Estimates, from a fitted model

compound | ML-estimated enthalpy of formation [eV/atom]
MoO0.056N0.504: -0.36
HoNi4Tl: -0.35
Ce3MnAlS7: -2.02
Na18Zn3V2Se17: -1.11
ErHg3I9: -0.67
Al2Nb: -0.40
LiCa2RhO4: -2.38
HfC0.205Sn0.615 (No. 225): -0.68
NbO3: -2.63
KNa3In2Se5: -1.06
ZrC6: 0.05
LaAs4Ir5: -0.55
Ca4Bi6SO16: -2.01
CuF4: -1.20
NSn: 0.06
DyCr3(BO3)4: -2.75
Sm2Co3Br12: -1.32
NaCdN: -0.01
Sr6P: -0.38
Cd2Ge: 0.01
lutetium sesquiselenide (Lu2Se3): -2.02
VAu3F14: -1.60
K2PF7: -3.05
Fe5Al: -0.11